Task: estimate the ML-r²SCAN result for Pd2CuZnAl2Mn2 (space group P-4, No. 81).
Answer: unscreened Drude plasma energy 5.4 eV

Q: What does ML-r²SCAN give for Ti3Ba2BGa3 (space group P-62m)?
A: The unscreened Drude plasma energy is 1.8 eV.